Surrogate-model predictions for real and hypothetical materials (not first-principles results):

Crystal; Symmetry; Functional; Remark; Estimated band gap [eV]
MnNbSe2; P-6m2; ML-HSE06; -; 0.00
Sr3PrIn10Bi9; C2/m; ML-HSE06; 4f levels left out; 0.00
orthorhombic CsSr2SbO5; Immm, orthorhombic; ML-HSE06; -; 4.26
GeSbH; R3m; ML-HSE06+D3; -; 0.91
orthorhombic SnGe2O2Te; Cmc2_1, orthorhombic; ML-HSE06; -; 1.43
orthorhombic Li4U2SO9; Pca2_1, orthorhombic; ML-HSE06; -; 2.99
orthorhombic Tm3InO6; Cmc2_1, orthorhombic; ML-HSE06; 4f levels left out; 3.95
triclinic Ba3Ga3N5; P-1, triclinic; ML-GW (G₀W₀@HSE06); -; 2.85